Learned estimates of DFT results for known or invented materials (not first-principles results)

[ML-DD-RSH-CAM with spin-orbit coupling] Cd3GeI7 [C2/m, #12]: predicted bandgap = 2.62 eV
[ML-HSE06] Na2NbSe3 [P63/mcm]: predicted bandgap = 0.11 eV